Rough figures, taken from calculations and perturbed at random

1. zinc-blende AlAs, O in place of one As atom beside C in place of one As atom: approximate HSE06 fixed-charge binding energy (q = 0) 0.76 eV
2. monoclinic ZrO2, Sr_Zr-Sr_Zr complex: approximate HSE06 (remark: the host may rearrange around Sr_Zr–Sr_Zr(-2); the host may rearrange around Sr_Zr(0)) defect-pair binding energy for Sr_Zr(-2) + Sr_Zr(0) → Sr_Zr–Sr_Zr(-2) 1.02 eV
3. 4H-SiC in P63mc, N at a C site paired with interstitial N: approximate HSE06 (remark: N_i can rearrange into a lower defect) binding energy (positive if they attract) (between neutral defects) 2.67 eV
4. InGaZnO4 in P2/m, N interstitial [+3], ordered crystalline: approximate r2SCAN migration enthalpy (along [0 1 0]) 1.01 eV
5. zinc-blende GaAs in F-43m, Se_As-V_As pair: approximate HSE06 (remark: the host may rearrange around Se_As–v_As(0); Se_As–v_As can rearrange into a lower defect) +2/0 thermodynamic level below the CBM 0.29 eV
6. β-Si3N4, Ge_Si-Si_N complex: approximate HSE06 (remark: Ge_Si–Si_N can rearrange into a lower defect) binding energy for Ge_Si(0) + Si_N(-1) → Ge_Si–Si_N(-1) 2.28 eV
7. Y2O3 in Ia-3, mobile interstitial W with charge +6, bixbyite: approximate r2SCAN (remark: In r2SCAN a form with the displaced host atom further from the guest, or the host further rearranged, lies up to 0.9 eV below the lowest compact form) migration barrier (in all three dimensions) 2.21 eV
8. wurtzite AlN, first-neighbour pair formed by a single Y atom replacing Al and the Li-on-Al substitution: approximate HSE06 (remark: the host may rearrange around Li_Al–Y_Al(+2)) binding energy (positive if they attract) (Fermi level at the valence band's top) 0.89 eV